Properties predicted by machine learning (not simulated directly)

Calculations on P on Se's site in RbAuSe (space group Cmcm) (in the growth that favours it most) with ML-r2SCAN+rVV10 with HSE06 band edges (remark: further charges may be stable) yield an energy of formation for net charge +1 with the electron chemical potential at the VBM of 1.46 eV.